Surrogate-model predictions

Crystal; Space group; Case; Method; Result
monoclinic ZrO2; P21/c; As on Zr's site next to interstitial Na; estimated HSE06 hybrid DFT; pair binding energy (neutral pair from neutral constituents, energy released on pairing) 2.85 eV
monoclinic HfO2; P21/c; In on Hf's site next to Si on O's site; ML-HSE06 hybrid DFT; pair binding energy (In_Hf⁻ + Si_O²⁺ → (In_Hf-Si_O)⁺, energy released on pairing) 1.3 eV
4H-SiC; P63mc; Al on Si's site next to Sb on C's site; ML-predicted HSE06 hybrid DFT; pair binding energy (Al_Si⁰ + Sb_C⁺ → (Al_Si-Sb_C)⁺, energy released on pairing) 1.1 eV
zinc-blende Si₀.₅Ge₀.₅; -; (S_Ge–Mn_Si) defect complex, compositionally ordered alloy; surrogate HSE06 hybrid DFT; pair binding energy (Mn_Si⁻ + S_Ge²⁺ → (Mn_Si-S_Ge)⁺, energy released on pairing) 1.55 eV
wurtzite GaN; P6₃mc; (Cᵢ–Y_Ga) defect complex; ML-estimated HSE06 hybrid DFT; pair binding energy (E_F at midgap, energy released on pairing) 0.31 eV
wurtzite AlN; P6₃mc; (Ga_Al–As_N) defect complex; surrogate HSE06 hybrid DFT; pair binding energy (As_N⁰ + Ga_Al⁰ → (As_N-Ga_Al)⁰, energy released on pairing) 0.14 eV
MgO; Fm-3m; B on Mg's site next to Ba on Mg's site; estimated HSE06 hybrid DFT; pair binding energy (E_F at midgap, energy released on pairing) 0.83 eV
theta-Al₂O₃; -; (Si_Al–Ba_Al) defect complex; surrogate HSE06 hybrid DFT; pair binding energy (Ba_Al⁰ + Si_Al⁺ → (Ba_Al-Si_Al)⁺, energy released on pairing) 0.44 eV
bixbyite In2O3; Ia-3; Ti on In's site next to Ti on In's site; ML-estimated HSE06 hybrid DFT; pair binding energy (neutral pair from neutral constituents, energy released on pairing) -0.25 eV
rutile GeO₂; -; (Te_O–Ge_O) defect complex; ML-predicted HSE06 hybrid DFT; pair binding energy (Ge_O⁰ + Te_O⁰ → (Ge_O-Te_O)⁰, energy released on pairing) 1.3 eV
HfZrO4; Pc; Lu on Zr's site next to interstitial Li, an ordered alloy; surrogate HSE06 hybrid DFT; pair binding energy (Lu_Zr⁰ + Liᵢ⁺ → (Lu_Zr-Liᵢ)⁺, energy released on pairing) 0.1 eV
alpha-quartz SiO2; P3221; Mg on Si's site next to Se on O's site; ML-estimated HSE06 hybrid DFT; pair binding energy (E_F at the VBM, energy released on pairing) 6.54 eV